Surrogate-model predictions

Crystal & Symmetry & System & Theory & Migration barrier [eV] \\
\hline
Ge & Fd-3m & P migration by the vacancy mechanism, diamond-cubic, on Ge's site, paired with a vacancy of Ge, charge +1 & ML-estimated hybrid DFT (HSE06) & 1.53 \\
rutile TiO2 & - & vacancy-mediated F diffusion on the O sublattice, +1 charge state & estimated DFT (r2SCAN) & 1.74 \\
polar orthorhombic HfO2 & - & Au diffusing interstitially, +1 charge state & estimated DFT (r2SCAN) & 1.2 \\
zinc-blende GaP & - & S diffusing interstitially, +1 charge state & ML-hybrid DFT (HSE06) & 1.1 \\